# Neural-network predictions for materials that may not exist

Rb4MgI6 (R-3c)
functional: ML-r2SCAN+rVV10
B0: 13.2 GPa

Li2Co3B2 (Pbam)
functional: ML-r²SCAN
B0: 141 GPa

CaZr5Si4 (P4/m)
functional: ML-r²SCAN
B0: 115 GPa

MgTeO3·3H2O (P213)
functional: ML-r²SCAN
B0: 36.9 GPa

La6NpFeBr3Cl11 (P-1)
functional: ML-r2SCAN+rVV10
B0: 22.4 GPa

Hg3In4Te9 (P2_1/c)
functional: ML-r2SCAN+rVV10
B0: 25.1 GPa

La2MgPd (R-3)
functional: ML-r²SCAN
B0: 42.3 GPa

BaHg2ZnTe4 (Pnma)
functional: ML-r2SCAN+rVV10
B0: 30.2 GPa

W3Mn2 (Pcc2)
functional: ML-r²SCAN
B0: 213 GPa

Cs3KFe8Se8 (P-1)
functional: ML-r²SCAN
B0: 27.0 GPa

TiSc4Si2 (P4_2/mnm)
functional: ML-r²SCAN
B0: 86 GPa

Na2MgBeP2 (P63/mmc)
functional: ML-r2SCAN+rVV10
B0: 47.7 GPa